Surrogate-model predictions

formula  method  remark  interfacial work of separation [J/m²]
Ir(111)/Sr-terminated SrZrO3(010) interface  ML-predicted r2SCAN+rVV10  this method failed a lab check: a work of adhesion's change between two substrates  1.11
InGaSb2(001) (P-4m2) [zincblende (100)] on a LiOH(001) (P4/nmm) substrate  ML-predicted r2SCAN+rVV10  -  0.36
F-43m TbNiSb(110) on P63/mmc LiO(11-20)  ML-predicted r2SCAN+rVV10  -  3.21
Rh(001)/Al-terminated Ti2AlN(0001) interface  ML-predicted r2SCAN+rVV10  this method has passed no lab check, and failed one on pairs that react  5.55
Nb3Te(100) (Pm-3n) on a HfO2(110) (Fm-3m) substrate  ML-predicted r2SCAN+rVV10  this method failed a lab check: work of separation  2.55
NbAs2(20-1) (C2/m) on a Ba3SnO(111) (Pm-3m) substrate  ML-predicted r2SCAN+rVV10  -  1.96
P-3m1 AgScSe2(10-10) on Pnma GeSe(100)  ML-predicted r2SCAN+rVV10  -  0.33
Ni(100) (Fm-3m) on a HfSiO4(110) (I41/amd) substrate  ML-predicted r2SCAN+rVV10  this method failed a lab check: work of separation  1.21
Fm-3m La(111) on P4/mmm FePt(001)  ML-predicted r2SCAN+rVV10  -  3.76
Im-3m Ta(110) on R-3m AgScO2(0001)  ML-predicted r2SCAN+rVV10  this method failed a lab check: work of separation  2.49
Ac(111) (Fm-3m) on an AlN(0001)A (P63mc) substrate  ML-predicted r2SCAN+rVV10  this method failed a lab check: work of separation  2.83
HfC(100) (Fm-3m) on a NbSb2(20-1) (C2/m) substrate  ML-predicted r2SCAN+rVV10  -  1.14
Mo2C(111) (Pbcn) on an Ir2P(100) (Fm-3m) substrate  ML-predicted r2SCAN+rVV10  -  5.21
Cmcm LaRh(111) on Pm-3m Ti3InN(110)  ML-predicted r2SCAN+rVV10  -  3.1
Ca(001)/PdCoO2(01−12) interface  ML-predicted r2SCAN+rVV10  this method has passed no lab check, and failed one on pairs that react  2.54
NiAs(10-10) (P63/mmc) on a Tc(0001) (P63/mmc) substrate  ML-predicted r2SCAN+rVV10  -  3.08
TaO2(110) (P42/mnm) on an IrGe(011) (Pnma) substrate  ML-predicted r2SCAN+rVV10  -  1.37
CuZn(110) on ZnTiO3(10−14) (ilmenite structure)  ML-predicted r2SCAN+rVV10  this method failed a lab check: a work of adhesion's change between two substrates  1.03
CdS(110) (F-43m) on a BaTiO3(110) (P4mm) substrate  ML-predicted r2SCAN+rVV10  -  1.12
TiRe(110) (Pm-3m) on a Th2N2Te(103) (I4/mmm) substrate  ML-predicted r2SCAN+rVV10  this method failed a lab check: work of separation  2.58
LaYO3(001) (Pnma) on a BaBiO3(10-1) (C2/m) substrate  ML-predicted r2SCAN+rVV10  -  1.73
LaOCl(001) (P4/nmm) on an AlP(100) (F-43m) substrate  ML-predicted r2SCAN+rVV10  -  0.34
La(111)/polar orthorhombic hafnia-structured ZrO2(210) interface  ML-predicted r2SCAN+rVV10  this method failed a lab check: a work of adhesion's change between two substrates  1.83
LiPb(10-11) (R-3m) on a Co2Si(101) (Pnma) substrate  ML-predicted r2SCAN+rVV10  -  2.24